Estimates for ideal, clean interfaces

{"compound": "P-3m1 PtSe2(0001) on Fm-3m Na2Se(110)", "method": "ML-predicted r2SCAN+rVV10", "remark": "this method failed a lab check: work of separation", "work of separation [J/m²]": 0.35}
{"compound": "WB₂(0001)/hexagonal ZnS(0001)B stack", "method": "ML-predicted r2SCAN+rVV10", "remark": "this method failed a lab check: work of separation", "work of separation [J/m²]": 2.67}
{"compound": "YbHg(100)/YNi₂(100) stack", "method": "ML-predicted r2SCAN+rVV10", "work of separation [J/m²]": 2.71}
{"compound": "Fm-3m Rh(110) on R-3c GaBO3(10-11)", "method": "ML-predicted r2SCAN+rVV10", "remark": "this method failed a lab check: work of separation", "work of separation [J/m²]": 1.21}
{"compound": "HoHg(100)/PdCoO₂(0001) stack", "method": "ML-predicted r2SCAN+rVV10", "work of separation [J/m²]": 5.52}
{"compound": "Ca₄As₂O(001)/KMgF₃(100) stack", "method": "ML-predicted r2SCAN+rVV10", "work of separation [J/m²]": 0.63}
{"compound": "Mo₃Ge(100)/HfO₂(001) [Pbca] stack", "method": "ML-predicted r2SCAN+rVV10", "remark": "this method failed a lab check: work of separation", "work of separation [J/m²]": 2.26}
{"compound": "Ti₃AlC₂(0001)/RuAl₂(001) stack", "method": "ML-predicted r2SCAN+rVV10", "remark": "this method failed a lab check: work of separation", "work of separation [J/m²]": 4.19}
{"compound": "TmTl(111)/Ca₅P₃O₁₂F(0001) stack", "method": "ML-predicted r2SCAN+rVV10", "remark": "this method failed a lab check: work of separation", "work of separation [J/m²]": 1.35}
{"compound": "PrCd(110)/CuScO₂(112̄0) stack", "method": "ML-predicted r2SCAN+rVV10", "remark": "this method failed a lab check: work of separation", "work of separation [J/m²]": 1.71}
{"compound": "Cr₃C₂(001)/MnPt(001) stack", "method": "ML-predicted r2SCAN+rVV10", "work of separation [J/m²]": 4.8}
{"compound": "AgMg(110) in contact with anatase-type TiO₂(001)", "method": "ML-predicted r2SCAN+rVV10", "remark": "this method failed a lab check: a work of adhesion's change between two substrates", "work of separation [J/m²]": 1.34}